the erbium zirconium oxide Er2Zr3O9; ML-estimated electronic permittivity; 4.11